Surrogate-model predictions

monoclinic hafnium dioxide in P2$_{1}$/c, no. 14, K$_{i}$–In$_{Hf}$ center by estimated HSE06 -> binding energy of the complex (In$_{Hf}$ (q = 0) + K$_{i}$ (q = +1) → (In$_{Hf}$–K$_{i}$) (q = +1), positive if bound) 0.32 eV